Surrogate-model predictions

At the ML-estimated HSE06 level, a complex of tin on the carbon site and interstitial lithium in C [Fd-3m] (remark: shallow levels aren't counted) shows a thermodynamic charge transition level (+1/0) from the valence band of 3.89 eV.